Machine-learning estimates, not calculations

With surrogate HSE06 hybrid DFT, we obtain for the (Fe_i + H_i) complex in C (Fd-3m) (remark: shallow levels aren't counted) a trap level E_t − E_v (2+/+) of 0.04 eV.
Calculations on the (Ge_Ga + Be_i) complex in GaAs with surrogate HSE06 hybrid DFT (remark: shallow levels aren't counted) yield a trap level E_t − E_v (3+/+) of 0.53 eV.
Calculations on the (Sr_Zr + Cu_i) complex in ordered Hf0.5Zr0.5O2 (Pc) (chemically ordered alloy) with ML-predicted HSE06 hybrid DFT (remark: shallow levels aren't counted) yield a trap level E_t − E_v (−/3−) of 4.97 eV.
With ML-predicted HSE06 hybrid DFT, we obtain for the (P_Si + Pd_Si) complex in 4H-SiC (remark: shallow levels aren't counted) a trap level E_t − E_v (0/−) of 1.98 eV.
With ML-predicted HSE06 hybrid DFT, we obtain for the (Cl_i + F_i) complex in tungstenite (WS2) (P63/mmc) (remark: shallow levels aren't counted) a trap level E_t − E_v (0/−) of 1.33 eV.
With ML-HSE06 hybrid DFT, we obtain for the (Hf_Al + Co_i) complex in AlN (remark: shallow levels aren't counted) a trap level E_t − E_v (2+/+) of 3.57 eV.
With ML-predicted HSE06 hybrid DFT, we obtain for the (As_Ga + C_i) complex in GaN (remark: shallow levels aren't counted) a trap level E_t − E_v (3+/2+) of 0.45 eV.
Calculations on the (C_O + V_Si) complex in α-quartz SiO2 with surrogate HSE06 hybrid DFT (remark: shallow levels aren't counted) yield a trap level E_t − E_v (2−/3−) of 6.82 eV.
Calculations on the (C_O + Ni_i) complex in β-Ga2O3 with ML-predicted HSE06 hybrid DFT (remark: shallow levels aren't counted) yield a trap level E_t − E_v (2+/+) of 2.56 eV.
Calculations on the (Be_i + H_i) complex in monoclinic HfO2 (P21/c) with surrogate HSE06 hybrid DFT (remark: shallow levels aren't counted) yield a trap level E_t − E_v (3+/+) of 3.16 eV.
Calculations on Fe on Zr's site next to interstitial Fe in monoclinic ZrO2 (P21/c) with surrogate HSE06 hybrid DFT (remark: shallow levels aren't counted) yield a trap level E_t − E_v (+/0) of 2.39 eV.
Calculations on Y on Ga's site next to a vacancy of Ga in zinc-blende GaSb (F-43m) with ML-predicted HSE06 hybrid DFT (remark: shallow levels aren't counted) yield a trap level E_t − E_v (0/−) of 0.04 eV.
With surrogate HSE06 hybrid DFT, we obtain for the (C_Te + V_Zn) complex in ZnTe (remark: shallow levels aren't counted) a trap level E_t − E_v (−/2−) of 0.73 eV.
With surrogate HSE06 hybrid DFT, we obtain for the (V_O + Ni_i) complex in cubic Y2O3 (remark: shallow levels aren't counted) a trap level E_t − E_v (−/2−) of 5.38 eV.
Calculations on Se on Si's site next to interstitial Co in zinc-blende SiGe (F-43m) (an ordered alloy) with ML-predicted HSE06 hybrid DFT (remark: shallow levels aren't counted) yield a trap level E_t − E_v (+/0) of 0.93 eV.
Calculations on the (Ca_In + Ge_In) complex in InGaZnO4 (P2/m) (chemically ordered alloy) with ML-estimated HSE06 hybrid DFT (remark: shallow levels aren't counted) yield a trap level E_t − E_v (+/0) of 0.24 eV.